Approximate values from a learned model for materials that may not exist (not calculations).

With an ML model of a dielectric-dependent hybrid+SOC, we obtain for PbTiO3/BaSn0.5Ti0.5O3 on CaZrO3(001) (remark: this method failed a lab check) an Ev(PbTiO3) - Ev(BaSn0.5Ti0.5O3) of 1.38 eV. Calculations on monoclinic C9H5AsS2 [P2_1/c, monoclinic] with ML-r2SCAN+rVV10 yield a ΔHf of 0.12 eV/atom. With ML-r2SCAN+rVV10, we obtain for a Na3P(0001) [P6_3/mmc]/Xe(111) [Fm-3m] stack, fit 2 (remark: this method failed a lab check) an ideal work of separation of 0.12 J/m^2. Calculations on the Mg_Hf defect in monoclinic HfAl2CaO6 [C2/c, monoclinic] with ML-PBE0 (remark: further charges may be stable) yield an acceptor ionization energy (0/1-) of 1.77 eV. Calculations on trigonal Mg2Na14S9 [P-3, trigonal] with ML-r2SCAN, quasi-harmonic to first order yield a mean linear thermal expansion coefficient at 300 K from r2SCAN of 23.0 ×10⁻⁶ K⁻¹. Calculations on monoclinic Sn5U4S2 [P2/m, monoclinic] with ML-r²SCAN yield a plasma frequency ωp of 2.08 eV. With ML-r²SCAN, we obtain for YNiZn3Al [I4mm] a plasma frequency ωp of 5.23 eV. With ML-r2SCAN+rVV10, we obtain for C10H6F4I2N2S [R-3m] a CBM effective mass of 4.1 m0. Calculations on orthorhombic Ti2AlAgO6 [Immm, orthorhombic] with ML-r²SCAN yield a CBM effective mass of 2.45 m0. Calculations on monoclinic MoScO4 [P2_1/c, monoclinic] with ML-r2SCAN+U and HSE06 yield an optical permittivity ε_opt of 5.99. Calculations on tetragonal InAlPt6(201) surface [P4/mmm, tetragonal] with ML-r²SCAN yield a vacuum work function of 4.93 eV. Calculations on a CrB(021) [Cmcm]/NaTmS2(0001) [R-3m] stack with ML-r2SCAN+rVV10 (remark: this method failed a lab check) yield an ideal work of separation of 0.70 J/m^2. With ML-r2SCAN+rVV10 with HSE06 band edges, we obtain for monolayer GaTe on a Ta(110) electrode (remark: this method failed a lab check) an electron Schottky barrier of 0.71 eV. Calculations on tetragonal NaCsSe [P4/nmm, tetragonal] with ML-r2SCAN+rVV10 (remark: without LO-TO splitting) yield a highest optical phonon frequency at Γ of 190 cm⁻¹. Calculations on the Ga_N defect in orthorhombic GaU2PN4 [Pmn2_1, orthorhombic] with ML-r2SCAN with HSE06 band edges (remark: further charges may be stable) yield a trap level Et − Ev (1+/0) of 0.96 eV. Calculations on the Ti3AlC2–Si(001) interface, with interfacial Be with ML-r²SCAN yield an interface energy of -0.55 J/m^2. Calculations on tetragonal FeSrO2 [P4/mmm, tetragonal] with ML-r2SCAN+U (remark: without LO-TO splitting) yield a highest optical phonon frequency at Γ of 528 cm⁻¹. Calculations on the P_S defect in triclinic LaNaBS4 [P1, triclinic] with ML-DD-RSH-CAM (remark: further charges may be stable) yield an acceptor ionization energy (0/1-) of 1.90 eV. Calculations on triclinic C9H18Br2N6OS [P-1, triclinic] with ML-HSE yield an estimated band-gap energy of 4.00 eV. With an ML model of the study of adsorption in HSE06+D4 (starting from r2SCAN's structures), we obtain for tetragonal Au4CuPd3(110) surface [I4/mmm, tetragonal] an energy of adsorption of OH from the D4-corrected HSE06 hybrid functional of 0.84 eV. With ML-HSE, we obtain for Y(ZrO3)(OH) [P212121] an estimated band-gap energy of 5.93 eV. Calculations on Ca2Te3Sn [Fmmm] with ML-r²SCAN yield a ΔHf of -1.30 eV/atom. Calculations on orthorhombic WSnLi2N4(110) surface [Pmn2_1, orthorhombic] with ML-r²SCAN yield an ionization energy of 5.39 eV. With ML-r2SCAN+rVV10 with HSE06 band edges, we obtain for AlTi4N3(0001) [P6_3/mmc]/CaP(10-10) [P-62m] (remark: this method failed a lab check) an electron Schottky barrier of 0.16 eV.